Learned estimates of DFT results for real and hypothetical materials (not first-principles results)

When melt-quenched amorphous PdWAl (atomic ratio Pd:W:Al = 77:15:8) is calculated with ML-r2SCAN (remark: a learned potential made the glass), the E_form is -0.11 eV atom⁻¹.
When glassy GeAsTeSe (atomic ratio Ge:As:Te:Se = 16:12:51:21) is calculated with ML-r2SCAN with HSE06's shift (remark: a learned potential made the glass; this method failed a lab check), the estimated optical gap E_opt from Tauc extrapolation is 0.84 eV.
When the interface between Sr and GaSb (001) is calculated with ML-r2SCAN, the areal energy density of the interface is -3.02 J m-2.
When Sc9Zn3Ga11Fe6 in P4/m is calculated with ML-r2SCAN, the estimated bandgap energy is 0.00 eV.
We ran ML-r2SCAN+rVV10 on bilayer Nb3FeSe8 (remark: this method failed a lab check) and found that its W_sep is 0.350 J m-2.
When the interface of K0.5Ag0.5Ta0.5Nb0.5O3 with PbTiO3 (substrate: PbTiO3(001)) is calculated with an ML model of a dielectric-dependent hybrid+SOC (remark: this method failed a lab check), the conduction band offset of the second layer with respect to the first layer is 0.17 eV.
We ran ML-r2SCAN+rVV10 on amorphous Zn92Si8 oxide (remark: a learned potential made the glass) and found that its elastic modulus (E) is 86 GPa.
We ran ML-HSE06+SOC on the interface of In0.25Ga0.75As0.0625Sb0.9375 with GaSb (substrate: ZnSe0.0625Te0.9375(001)) (remark: this method failed a lab check) and found that its conduction band offset of the second layer with respect to the first layer is 0.21 eV.
We ran an ML model of a dielectric-dependent hybrid+SOC on the interface of SrZrxSn1−xO3 (x = 0.5) with LaBixLu1−xO3 (x = 0.5) (substrate: SrTiO3(001)) (remark: this method failed a lab check) and found that its valence band offset of the first layer with respect to the second layer is -1.58 eV.
We ran ML-r2SCAN on the V3Ni7 (20-1) surface in C2/m and found that its vacuum work function is 4.60 eV.
We ran ML-r2SCAN on LaSc2Pd in P3m1 and found that its ħω_p is 2.42 eV.
We ran ML-r2SCAN with hybrid band edges on amorphous Ta0.9Sc0.1O2.4 on InSb (remark: a learned potential made the glass; this method failed a lab check) and found that its conduction band offset of the insulator with respect to the semiconductor is 2.42 eV.
When amorphous SiO2/HfO2 with an oxide layer of 75% V and 25% Ti is calculated with ML-r2SCAN (remark: a learned potential made the glass; this method failed a lab check; the HfO2 is largely crystalline), the Vt shift is -0.220 V.
We ran ML-r2SCAN on HoZrSi in I4/mmm and found that its E_form is -0.69 eV atom⁻¹.
When strontium vacancy (V(Sr)) diffusion in Sr3GaCu5Hg in I4/m (path: the easiest) is calculated with ML-r2SCAN on a learned potential's paths, the barrier height for migration is 0.58 eV.
We ran ML-r2SCAN on the YAgSb2 (100) surface in P4/nmm and found that its E_surf is 0.86 J m-2.
When glassy SiTeS (atomic ratio Si:Te:S = 6:65:29) is calculated with ML-r2SCAN+rVV10 (remark: a learned potential made the glass), the elastic modulus (E) is 17.8 GPa.
We ran an ML model of a dielectric-dependent hybrid+SOC on the interface of β-Al0.75In0.5Ga0.75O3 with β-AlxIn1−xGaO3 (x = 0.75) (substrate: β-AlGaO3(−201)) (remark: this method failed a lab check) and found that its conduction band offset of the second layer with respect to the first layer is 0.39 eV.
We ran ML-r2SCAN+rVV10 with HSE06 band edges on Pnma Ru2Si(001) on Cmce LaOS(110) (remark: this method failed a lab check) and found that its φBn is 1.88 eV.
When melt-quenched amorphous FeInB (atomic ratio Fe:In:B = 58:9:33) is calculated with ML-r2SCAN (remark: a learned potential made the glass), the density is 7.14 g/cm^3.
We ran ML-r2SCAN on the AgTi (130) surface in Cmcm and found that its vacuum work function is 4.01 eV.
We ran an ML model of the study of adsorption in HSE06+D4 (starting from r2SCAN's structures) on the PtCuPd2 (100) surface in Pmmn and found that its ΔE_ads(CO) at the HSE06-D4 level is -2.20 eV.
When Sr (0001) deposited on LaVO4 (010) is calculated with ML-r2SCAN+rVV10 (remark: this method failed a lab check), the ideal work of separation is 1.16 J m-2.
We ran ML-PBEsol+SOC on PdNi3 in P-43m and found that its electron-phonon resistivity at 300 K is 3.74 uOhm cm.